Crystal & Space group & Case & Theory & Result \\
\hline
CaGaTiN$_{3}$ & No. 4 & - & ML-r2SCAN & mean lattice thermal conductivity with one isotope of each element at 300 K by the Boltzmann equation in r2SCAN 14.3 W/(m K) \\
Ca$_{2}$GeO$_{4}$ & No. 63 & - & ML-r2SCAN & mean lattice thermal conductivity with one isotope of each element at 300 K by the Boltzmann equation in r2SCAN 9.2 W/(m K) \\
Nd3AgSiS7 & P63 & at 300 K & ML-r2SCAN & isotopically pure lattice thermal conductivity 2.34 W/(m K) \\
Mg$_{2}$Mn$_{3}$O$_{8}$ & No. 62 & T/K = 300 & ML-r²SCAN+U & isotopically pure lattice thermal conductivity 12.9 W/(m K) \\
Ga$_{2}$InAlAs$_{4}$ & P$\bar{4}$m2, no. 115 & - & ML-r2SCAN & mean lattice thermal conductivity with one isotope of each element at 300 K by the Boltzmann equation in r2SCAN 23.2 W/(m K) \\
Sr$_{2}$InRhO$_{6}$ & No. 121 & T/K = 300 & ML-r2SCAN & isotopically pure lattice thermal conductivity 2.69 W/(m K) \\
Zn$_{2}$Sn$_{2}$SbAs$_{3}$ & No. 5 & - & ML-r2SCAN & mean lattice thermal conductivity with one isotope of each element at 300 K by the Boltzmann equation in r2SCAN 13.3 W/(m K) \\
ordered SiTe$_{0.5}$Se$_{1.5}$ & No. 8 & temperature: 300 & ML-r²SCAN+rVV10 & mean lattice thermal conductivity with one isotope of each element at 300 K by the Boltzmann equation in r2SCAN 2.41 W/(m K) \\
CsCrBr$_{3}$ & No. 6 & T/K = 300 & ML-r²SCAN+U+rVV10 & isotopically pure lattice thermal conductivity 0.54 W/(m K) \\
Fe4Cu2O7 & C2/m & at 300 K & ML-r2SCAN & isotopically pure lattice thermal conductivity 9.4 W/(m K) \\
Na2ZrO3 & C2/c & temperature: 300 & ML-r2SCAN & mean lattice thermal conductivity with one isotope of each element at 300 K by the Boltzmann equation in r2SCAN 4.8 W/(m K) \\
Al$_{2}$InSb$_{3}$ & No. 5 & T/K = 300 & ML-r²SCAN+rVV10 & isotopically pure lattice thermal conductivity 15.4 W/(m K) \\
LiCa$_{2}$LaSe$_{4}$ & No. 10 & T/K = 300 & ML-r²SCAN+rVV10 & isotopically pure lattice thermal conductivity 2.39 W/(m K) \\
CaSc$_{2}$Se$_{4}$ & No. 63 & T/K = 300 & ML-r2SCAN & isotopically pure lattice thermal conductivity 2.46 W/(m K) \\
Fe$_{2}$Mn$_{2}$V$_{2}$O$_{9}$ & No. 165 & T/K = 300 & ML-r²SCAN+U & isotopically pure lattice thermal conductivity 5.2 W/(m K) \\
Cs$_{2}$Rb$_{2}$MoWO$_{8}$ & No. 1 & T/K = 300 & ML-r2SCAN & isotopically pure lattice thermal conductivity 0.47 W/(m K) \\